Within ML-HSE, CsRb3Br4 [Cmmm] is found to have a predicted Eg^dir (with SOC) of 5.3 eV. Li₃Gd(CO₃)₃ [Ama2] was studied in ML-r²SCAN, where its energy of zero-point lattice vibrations equals 106 meV per atom. Ta₂MoO₇ [Cm] was studied in ML-r2SCAN+U, where its magnetization equals 0.01 T. Within ML-r²SCAN, MnCuGe [I4/mmm] is found to have an imaginary dielectric function ε2 (interband only) at 1.25 eV of 23. La₃RhSn [P6₃/mmc] was studied in ML-r²SCAN, where its largest principal plasma frequency equals 2.7 eV. Within ML-HSE06 with spin–orbit coupling, In0.4375Al0.5625As0.25Sb0.75/Hg0.3125Cd0.6875Te on Hg0.5625Cd0.4375Te(001) is found to have a predicted Eg(Hg₀.₃₁₂₅Cd₀.₆₈₇₅Te) of 0.61 eV. Within ML-r²SCAN, Cr₂CoB₂ [P4/mbm] is found to have a bulk resistivity times mean free path along the axis where the product is largest of 17 ×10⁻¹⁶ Ω m². Ti6NiIn2 [P-62m] was studied in ML-r²SCAN, where its solar absorptance αs (opaque) equals 46 %.